# Output of a DFT surrogate

When lanthanum chromite (R-3c, rhombohedral) is calculated with ML-r2SCAN+U, the ΔE_f is -3.21 eV per atom.
When GeSe3S (P-1, triclinic) is calculated with ML-r2SCAN+rVV10, the ΔE_f is -0.17 eV per atom.